# Predictions of a model fitted to DFT for materials that may not exist (not simulated directly)

formula & space group & case & functional & result \\
\hline
Cu2MnO8Ra2W & #60 & - & ML-r2SCAN+U & shear modulus 51 GPa \\
As2TaY & #62 & Ta_Y + Y_Ta antisite pair, charge: 0 & ML-DFT-r2SCAN & energy to exchange two nearby atoms 2.49 eV \\
B12Co6O25 & #5 & - & ML-r2SCANh & formation energy -2.23 eV per atom \\
K2La5Sc5Se16 & #12 & - & ML-DFT-HSE06 & predicted band gap 1.97 eV \\